Within ML-r²SCAN+U, MnP₄O₁₁ (P2₁/c) is found to have a predicted bandgap of 4.36 eV. S_Hg in BeHg₄S₅ (I-4m2) was studied in ML-r²SCAN with HSE06 band edges (remark: further charges may be stable), where its transition level ε(+/0) measured from the VBM equals 0.53 eV. The (0001) surface of Na2Pb3Te4 (R-3m) was studied in ML-r²SCAN+rVV10, where its ionisation energy equals 3.55 eV. H in Cu at 500 K was studied in ML-r²SCAN, where its grain-boundary segregation free energy ΔG_seg equals -0.22 eV. Within ML-r²SCAN, S₃Si₂O₁₃ (R-3) (remark: without LO-TO splitting) is found to have a highest Γ-point phonon frequency of 1350 cm-1. the B1 MgO (100)/rhombohedral CdCl₂ (0001) heterojunction was studied in ML-r²SCAN+rVV10 with HSE06 band edges, where its VBM of MgO relative to CdCl₂ equals 2.66 eV. Within ML-r²SCAN, quasi-harmonic to first order, TeDyO₄ (C2/m) is found to have an average linear CTE at 300 K (r2SCAN) of 7.5 ×10⁻⁶ K⁻¹. Within ML-GGA-PBEsol, RhGa4Al (I4/mcm) is found to have a resistivity ρ at 300 K of 65 μΩ·cm. amorphous Sb52S36Se12 was studied in ML-r²SCAN+D3 (remark: a learned potential made the glass), where its formation energy per atom equals -0.12 eV/atom. amorphous Si63Al37 oxide was studied in ML-r²SCAN+rVV10 (remark: a learned potential made the glass), where its formation energy per atom equals -3.01 eV/atom. Mg3Fe14O24 (Imm2) was studied in ML-r²SCAN+U, where its shear modulus equals 72 GPa. Within ML-r²SCAN, PdAg₂Ni (Immm) is found to have a predicted bandgap of 0.00 eV. Within ML-r²SCAN+U+rVV10, Mo₄Br₂Cl₃F₃ (P2) is found to have a CBM effective mass of 6.7 m_0. Within ML-r²SCAN+rVV10, SnCoNiS₄ (Pnma) is found to have a ΔEf of -0.47 eV/atom. Within ML-r²SCAN, La₂SbTe (R-3m) is found to have a ΔEf of -1.72 eV/atom. Pb₄Ti₈C₃S₃N₆ (I2₁2₁2₁) was studied in ML-r²SCAN+rVV10, where its Drude plasma energy ħΩ_p equals 2.89 eV. Within ML-HSE06, V₂ErNa₃O₈ (P2₁/c) (remark: 4f levels left out) is found to have a predicted bandgap of 5.19 eV. CuPtZn₆ (I4/mmm) was studied in ML-r²SCAN, where its Drude plasma energy ħΩ_p equals 7.67 eV. the orthorhombic FeP₂ (010)/2H delafossite AgAlO₂ (11-20) heterojunction was studied in ML-r²SCAN+rVV10 with HSE06 band edges, where its VBM of FeP₂ relative to AgAlO₂ equals 0.79 eV. Within ML-r²SCAN on a learned potential's paths, interstitial copper (Cuᵢ) diffusion in AuCu₂Y₃ (P-3m1) (path: the easiest) is found to have a migration barrier of 0.35 eV. Within ML-r²SCAN, the (10-12) Y₃P₂Po surface (P-3m1) is found to have a work function of 3.09 eV. a Pt (110) contact to 1L arsenene was studied in ML-r²SCAN+rVV10, where its Wad (unrelaxed) equals 2.74 J m-2. Within ML-r²SCAN+rVV10 with HSE06 band edges, P63/mmc NiSb(0001) on P63/mmc BaAgSb(10-10) (remark: this method failed a lab check) is found to have an n-type Schottky barrier height of 0.58 eV. Within ML-r²SCAN, neutral Va_O in Zn₄CdO₅ (I4/mmm) (in the oxygen-rich limit) is found to have a formation enthalpy of 2.87 eV. Ca2SnSe4 (Cmmm) was studied in ML-evGW0, where its predicted bandgap equals 1.87 eV. Hf₃MgSe₆ (P2) was studied in ML-HSE06, where its predicted bandgap equals 0.00 eV. glassy Si₁₉.₅Al₆.₁B₆.₁La₄.₃O₆₃.₉ was studied in ML-r²SCAN+rVV10 (remark: a learned potential made the glass), where its E-modulus equals 63 GPa. Within ML-r²SCAN with HSE06 band edges, Si (100) with a Hf₅Si₃ overlayer, with Ba segregated at the interface (remark: this method failed a lab check) is found to have an n-type Schottky barrier height of 0.23 eV. Al₂Cu₄Y₃ (C2/m) was studied in ML-r²SCAN (remark: without LO-TO splitting), where its highest Γ-point phonon frequency equals 303 cm-1. InAs (100) with a Hf₅Si₃ overlayer was studied in ML-r²SCAN with HSE06 band edges (remark: this method failed a lab check), where its n-type Schottky barrier height equals -0.35 eV. BaB2Se4 (Cc) was studied in ML-r²SCAN, where its hole effective mass equals 1.64 m_0. Within ML-r²SCAN, crystalline VC on an a-HfO₂ substrate (remark: a learned potential made the glass; this method failed a lab check) is found to have an EWF of 4.51 eV.